Surrogate-model predictions

Q: What does ML-estimated HSE06 give for a complex of boron replacing a carbon atom and a hydrogen atom occupying a carbon site in cubic diamond (C) (remark: shallow levels aren't counted)?
A: The charge transition level (-1/-2) below the conduction band minimum is 3.83 eV.

Q: What does surrogate HSE06 give for N occupying one O site directly beside one As atom in place of a host O atom in cassiterite (SnO2) (remark: shallow levels aren't counted)?
A: The +2/0 thermodynamic level below the CBM is 0.69 eV.

Q: What does ML-estimated HSE06 give for the N_i defect and the B_Ga substitutional defect side by side in cubic GaAs (remark: shallow levels aren't counted)?
A: The ε(+1/0) referenced to the valence band edge is 0.25 eV.

Task: estimate the ML-estimated r2SCAN result for Cl atom at an interstitial site carrying total charge +3 in In2O3 in Ia-3 (bixbyite).
Answer: migration barrier 1.55 eV

Q: What does surrogate HSE06 give for a complex of one C atom in place of a host O atom and one Mg atom in place of a host Y atom at nearest-neighbour separation in cubic Y2O3 in Ia-3 (remark: shallow levels aren't counted)?
A: The energy of the -1/-2 transition above the valence band top is 3.96 eV.

Task: estimate the ML-HSE06 result for an O atom occupying a Si site beside a B atom occupying a C site in 4H-SiC.
Answer: binding energy (Fermi level at mid-gap) 1.91 eV

Task: estimate the ML-estimated r2SCAN result for Br_i carrying total charge -1 in cubic BN.
Answer: energy barrier for diffusion (excluding formation) 2.64 eV

Q: What does ML-predicted HSE06 give for Ga on the Al sublattice and Fe at a site normally held by Al side by side in wurtzite AlN?
A: The binding energy (positive if they attract) (Fermi level at mid-gap) is -0.02 eV.